Estimates for ideal, clean interfaces

surrogate r2SCAN+rVV10 gives AlN(10-10)/ZnO<sub>2</sub>H<sub>2</sub>(001) a work of separation of 2.2 J/m².
surrogate r2SCAN+rVV10 gives the TiN(001)–V<sub>2</sub>O<sub>5</sub>(001) interface (remark: this method failed a lab check: a work of adhesion's change between two substrates) a work of separation of 1.3 J/m².
surrogate r2SCAN+rVV10 gives MnGa(001)/Cu<sub>3</sub>Sn(001) a work of separation of 2.8 J/m².
surrogate r2SCAN+rVV10 predicts that TaN(10-10) [P-6m2]/CoPt(001) has a work of separation of 3.5 J/m².
surrogate r2SCAN+rVV10 predicts that Cu<sub>2</sub>GeTe<sub>3</sub>(121)/AgScO<sub>2</sub>(0001) (remark: this method failed a lab check: work of separation) has a work of separation of 1.2 J/m².
surrogate r2SCAN+rVV10 predicts that V<sub>3</sub>B<sub>4</sub>(112)/Ru<sub>2</sub>Si(100) has a work of separation of 5.4 J/m².
surrogate r2SCAN+rVV10 predicts that SrMg(110)/LaSn<sub>3</sub>(110) has a work of separation of 1.5 J/m².
surrogate r2SCAN+rVV10 gives Ti<sub>3</sub>AlC(100)/Pt<sub>2</sub>Si(112) a work of separation of 3.6 J/m².
surrogate r2SCAN+rVV10 gives ZrSi(010)/MgAl<sub>2</sub>O<sub>4</sub>(100) (remark: this method failed a lab check: work of separation) a work of separation of 1.4 J/m².
surrogate r2SCAN+rVV10 gives Fm-3m Cu(111) on Pm-3m CsPbF3(110) (remark: this method failed a lab check: work of separation) a work of separation of 0.6 J/m².
surrogate r2SCAN+rVV10 predicts that YCu<sub>5</sub>(10-10)/ZnGeP<sub>2</sub>(110) (remark: this method failed a lab check: work of separation) has a work of separation of 2.3 J/m².
surrogate r2SCAN+rVV10 gives GdGaO<sub>3</sub>(110)/LiO(0001) a work of separation of 1.6 J/m².
surrogate r2SCAN+rVV10 gives LaS(100)/BaAg<sub>5</sub>(0001) a work of separation of 1.1 J/m².
surrogate r2SCAN+rVV10 gives P-62m Pd2Ge(10-10) on Immm V3B4(001) a work of separation of 3.9 J/m².
surrogate r2SCAN+rVV10 predicts that P63/mmc Co(10-10) on P212121 BaGeO3(001) (remark: this method failed a lab check: work of separation) has a work of separation of 0.8 J/m².
surrogate r2SCAN+rVV10 gives rhombohedral Ga<sub>2</sub>O<sub>3</sub>(01-12)/hexagonal MoS<sub>2</sub>(0001) a work of separation of 0.5 J/m².
surrogate r2SCAN+rVV10 gives Pb(100)/CaGe<sub>2</sub>O<sub>5</sub>(100) (remark: this method failed a lab check: work of separation) a work of separation of 0.5 J/m².
surrogate r2SCAN+rVV10 predicts that NiGe(001)/BaGeF<sub>6</sub>(11-20) (remark: this method failed a lab check: work of separation) has a work of separation of 0.3 J/m².
surrogate r2SCAN+rVV10 gives I4/mmm WSi2(001) on R-3m BaGeF6(01-12) (remark: this method failed a lab check: work of separation) a work of separation of 0.7 J/m².
surrogate r2SCAN+rVV10 predicts that GaSb(110)/LiF(100) has a work of separation of 0.2 J/m².
surrogate r2SCAN+rVV10 gives the Sn(100)–CeO<sub>2</sub>(110) interface (remark: this method failed a lab check: a work of adhesion's change between two substrates) a work of separation of 1 J/m².
surrogate r2SCAN+rVV10 gives I4/m Ba2CaWO6(001) on F-43m ZnSe(110) a work of separation of 0.7 J/m².
surrogate r2SCAN+rVV10 predicts that Y<sub>2</sub>BiO<sub>2</sub>(001)/CuBSe<sub>2</sub>(110) (remark: this method failed a lab check: work of separation) has a work of separation of 1.9 J/m².
surrogate r2SCAN+rVV10 gives Ni<sub>2</sub>In<sub>3</sub>(0001)/SiC(110) [F-43m] (remark: this method failed a lab check: work of separation) a work of separation of 1.9 J/m².